ML estimates for known or invented materials (not simulated directly):

We ran ML-DFT-r2SCAN on the (010) face of SrAg2ZnF6 [P21/c, No. 14] and found that its ionization potential is 6.3 eV.
When NaAlH4 [I41/amd, No. 141] is calculated with ML-DFT-r2SCAN, the mean electron effective mass is 0.6 electron masses.
When CsRb2NaAg2P2 [Pm] is calculated with ML-r2SCAN+rVV10, the predicted band gap is 1.3 eV.
When Nb3GeC [F-43m, No. 216] is calculated with ML-DFT-r2SCAN, the resistivity at 300 K is 69 μΩ cm.
We ran ML-DD-RSH-CAM with spin-orbit coupling on LiFeS2 [I-42d, No. 122] and found that its predicted band gap is 3.0 eV.
We ran ML-r2SCAN+rVV10 on C7H18N2 [Cmc21, No. 36] and found that its formation energy is -0.1 eV per atom.
We ran ML-r2SCAN+rVV10 on ErSeCl [Pmmn] and found that its mean electron effective mass is 0.8 electron masses.
We ran ML-r2SCAN with HSE06's shift on amorphous Te0.49Al0.43Ti0.08O1.78 (remark: a learned potential made the glass; this method failed a lab check) and found that its predicted Tauc gap is 3.9 eV.
We ran ML-DFT-r2SCAN on LaRhIrSnP [P4/nmm, No. 129] and found that its bulk modulus is 149 GPa.
When the (101) face of HfTi3In2 [P4/mmm, No. 123] is calculated with ML-DFT-r2SCAN, the work function is 4.0 eV.
We ran ML-DFT-r2SCAN on amorphous Si0.55Sc0.24Al0.21O1.78 (remark: a learned potential made the glass) and found that its formation energy is -3.1 eV/atom.
When the interface between Ti3Pd5 and GaN(000-1) is calculated with ML-DFT-r2SCAN, the interface energy is 0.8 J/m².
When amorphous La0.52Ca0.31B0.17O1.34 is calculated with ML-DFT-r2SCAN (remark: a learned potential made the glass), the static dielectric constant is 20.
When the Al-terminated Ti2AlC(0001)/Au(001) interface is calculated with ML-r2SCAN+rVV10 (remark: this method failed a lab check), the work of separation is 3.2 J/m².
When Mo(110) on MgWO4(010) (wolframite structure) is calculated with ML-r2SCAN+rVV10 with HSE06 band edges, the electron barrier is 0.5 eV.
When Th2ZnSb3 [P-4m2, No. 115] is calculated with ML-DFT-r2SCAN, the resistivity at 300 K is 43 μΩ cm.
We ran ML-r2SCAN+rVV10 on LaPS3 [P21/c] (at 300 K) and found that its isotopically pure lattice thermal conductivity is 2.2 W/(m K).
When the rutile-structured SiO2(100)/Pb(111) interface is calculated with ML-r2SCAN+rVV10 (remark: this method failed a lab check), the work of separation is 0.3 J/m².
When the β-(InxGa1−x)2O3 (x = 0.125)/β-(AlxGa1−x)2O3 (x = 0.75) heterojunction, strained to β-Al2O3 (001) is calculated with an ML model of a dielectric-dependent hybrid + spin-orbit coupling (remark: this method failed a lab check), the hole barrier from the first layer into the second is 0.4 eV.
We ran ML-r2SCAN+rVV10 on a TiSe2 contact to 1L SnS and found that its unrelaxed work of separation is 0.4 J/m².
When a substitutional N impurity at the Se site (NSe) in SbAs3Se6 [P21/m, No. 11] is calculated with ML-DFT-HSE06 (remark: further charges may be stable), the transition level above valence band (0/-1) is 0.0 eV.
When a substitutional Si impurity at the Te site (SiTe) in ZrGeTe4 [Cmc21, No. 36] is calculated with ML-r2SCAN+rVV10 with HSE06 band edges (remark: further charges may be stable), the transition level above valence band (0/-1) is 0.3 eV.
When the (0001) surface of La6Cu2SiIr3 [P-3m1] is calculated with ML-DFT-r2SCAN, the work function is 2.6 eV.
When a substitutional In impurity at the P site (InP) in BaP10 [Cmc21, No. 36] (in the growth that favours it most) is calculated with ML-r2SCAN with HSE06 band edges (remark: further charges may be stable), the formation energy with Fermi level in mid gap is 1.4 eV.
We ran ML-r2SCAN+rVV10 on Co2NbMoS6 [P1] and found that its plasma frequency is 0.6 eV.
We ran ML-r2SCAN+rVV10 on a film of tetragonal BaHI(001) on chalcopyrite AgGaTe2(110) (remark: this method failed a lab check) and found that its work of separation is 0.2 J/m².
We ran ML-DFT-r2SCAN on Nb6FeRu [I4/mmm] and found that its plasma frequency is 4.6 eV.
When SiO2/HfO2 (amorphous, oxide dipole layer with Tl/In = 75/25) is calculated with ML-DFT-r2SCAN (remark: a learned potential made the glass; this method failed a lab check; the HfO2 is largely crystalline), the threshold shift is -1.01 V.
We ran ML-DFT-r2SCAN on the (01-12) face of Bi6NdO12 [R-3, No. 148] and found that its surface energy is 0.3 J/m².
When La5TaN6 [C2/m] is calculated with ML-DFT-r2SCAN (remark: without LO-TO splitting), the highest zone-center phonon frequency is 557 cm⁻¹.
When Se on B's site in KTl2BSe3 [P21/m] is calculated with ML-DD-RSH-CAM (remark: further charges may be stable), the transition level above valence band (+1/0) is 0.6 eV.
When CaOs2Si2 [I4/mmm] is calculated with ML-DFT-r2SCAN (remark: without LO-TO splitting), the highest zone-center phonon frequency is 416 cm⁻¹.